Values estimated by a neural network for real and hypothetical materials (not first-principles results)

We ran ML-HSE06 hybrid DFT on KTlNiF6 (P-31c) and found that its estimated energy gap is 4.22 eV.
When Ag3VTe4 (No. 215) is calculated with ML-HSE06 hybrid DFT, the estimated energy gap is 1.12 eV.
When Li2PbMg13Se16 (No. 121) is calculated with ML-HSE06 hybrid DFT, the estimated energy gap is 1.56 eV.
We ran ML-HSE06 hybrid DFT on CaCd3Ti4O12 (No. 204) and found that its estimated energy gap is 3.59 eV.